Learned estimates of DFT results for known or invented materials

IrCo3Al2 (P-3m1), (0001) surface; an ML model of the study of adsorption in HSE06 (starting from r2SCAN's structures); HSE06 adsorption energy of C 2.07 eV
tetragonal BaAuCr3 (I4mm), (100) slab; ML-DFT (r2SCAN); r2SCAN Ead(OOH) 1.72 eV
orthorhombic scandium(III) selenide (Fddd), (001) slab; an ML model of the study of adsorption in HSE06+D4 (starting from r2SCAN's structures); ΔE_ads of O (HSE06-D4) 1.11 eV
tetragonal LiAgAl2Te4 (I-4), (110) slab; an ML model of the study of adsorption in HSE06+D4 (starting from r2SCAN's structures); ΔE_ads of O (HSE06-D4) 0.34 eV
Zr2SiAsS2 (P21/m), (100) surface; ML-RPBE; RPBE adsorption energy of C 3.99 eV
BaY2SnSe6 (P21/m), (001) surface; an ML model of the study of adsorption in HSE06+D4 (starting from r2SCAN+rVV10's structures); ΔE_ads of H (HSE06-D4) 0.43 eV
BeV2O6 (P-1), (1-10) surface; an ML model of the study of adsorption in HSE06+D4 (starting from r2SCAN's structures); E_ads of CO (HSE06+D4) -0.32 eV
orthorhombic Fr3Pu3TlGaAu3Se11 (Cmcm), (010) slab; ML-RPBE; RPBE adsorption energy of H 0.20 eV